formula	space group	system	method	remark	result
Pt2SiBi	P-6m2	(0001) face	ML-r2SCAN	-	surface energy 0.80 J/m²
two-layer Fe2BiTe2 slab	-	-	ML-r²SCAN+rVV10	this method failed a lab check	work of separation 0.371 J/m²
Sr5Hf3Pd8O19	Pmmm	-	ML-PBEsol	-	resistivity at 300 K 27.8 μΩ cm
InTaS4	P21/c	-	ML-r²SCAN+rVV10	-	hole mass 0.92 m_e
La3Lu10In3Ni6Rh6	P4/mmm	(110) face	ML-r2SCAN	-	work function 3.47 eV
KDyP4O12	C2/c	substitutional lithium impurity at the dysprosium site (Li(Dy))	ML-r²SCAN with HSE06 band edges	further charges may be stable; 4f levels left out	transition level above valence band (0/-1) 2.09 eV
SrCuSbOSe2	P21/m	substitutional fluorine impurity at the oxygen site (F(O)), under the most favorable growth conditions for the defect	ML-r²SCAN with HSE06 band edges	further charges may be stable	formation energy with Fermi level in mid gap 1.18 eV
R-3c LaAlO3(0001) on Cmcm CaAg(111)	-	-	ML-r²SCAN+rVV10	this method failed a lab check	work of separation 1.41 J/m²
Na2BiS3	P-1	(011) face	ML-r2SCAN	-	surface energy 0.24 J/m²
Sr2CoNb6	Fm-3m	-	ML-r2SCAN	-	plasma frequency 3.37 eV
melt-quenched amorphous Al0.6Lu0.25Si0.15O1.575	-	-	ML-r²SCAN+rVV10	a learned potential made the glass	formation energy -3.32 eV/atom
amorphous Si72Ta18Y10 oxide	-	-	ML-r2SCAN	a learned potential made the glass	formation energy -3.00 eV/atom
GaSbO3	P-1	(001) face	ML-r²SCAN+rVV10	-	ionization potential 5.75 eV
Mn15VCr2Co18Ru4	P4/nmm	(111) surface	ML-PBEsol	-	surface energy 3.19 J/m²
RhRuF6	R-3	-	ML-HSE06	-	predicted band gap 2.35 eV
In2SiTe6	C2/c	-	ML-r²SCAN+rVV10	-	energy of formation -0.20 eV per atom
alpha-chromium	-	single zinc impurity atom	ML-r2SCAN	-	heat of solution from its element 0.48 eV
LuCo3F2	P6/mmm	(11-21) face	ML-r2SCAN	-	surface energy 1.01 J/m²
film of Ru3Ca on a-Al2O3, with 4.5 O/nm² at the interface	-	-	ML-r2SCAN	a learned potential made the glass	unrelaxed work of separation 2.36 J/m²
ScRuGeAl	F-43m	-	ML-r2SCAN	-	plasma frequency 2.93 eV
bilayer HfTe3	-	-	ML-r²SCAN+rVV10	this method failed a lab check	work of separation 0.381 J/m²
Sb (0001) contact to single-layer ZrNCl	-	-	ML-r²SCAN+rVV10	-	unrelaxed work of separation 0.20 J/m²
platinum carbide	Fm-3m	(311) face	an ML model of the study of adsorption in HSE06+D4 (starting from r²SCAN's structures)	-	adsorption energy of H by HSE06+D4 -0.79 eV
MgTi3C4	I4/mmm	-	ML-PBEsol	-	predicted band gap 0.00 eV
LiYS2	R-3m	(01-15) face, from the bulk band edges	ML-HSE06	-	ionization potential 5.92 eV
melt-quenched amorphous As25Ge14S15Sb23Te23	-	-	an ML model of a learned potential	-	density 5.08 g/cm³
junction between KTa0.5Nb0.5O3 and SrSnO3, pseudomorphic on La0.5Y0.5Ga0.25Sc0.75O3(001)	-	-	an ML model of a dielectric-dependent hybrid + SOC	this method failed a lab check	electron barrier from the first layer into the second 0.69 eV
Fe32H24Br4N8O10Zn	P-1	-	ML-r²SCAN+rVV10	-	hole mass 21.6 m_e
film of fcc Ni (111) on hexagonal SrAg5 (0001)	-	-	ML-r²SCAN+rVV10	this method failed a lab check	work of separation 2.75 J/m²
Ba7LiIn2AgP8	Pbcm	300 K	ML-r²SCAN+rVV10	-	isotopically pure lattice thermal conductivity 1.58 W/(m K)
Cs2Li2HfS4	Cmce	(021) face	ML-r2SCAN	-	surface energy 0.27 J/m²
CaRu2In2	Pnma	(101) face	ML-r2SCAN	-	surface energy 1.00 J/m²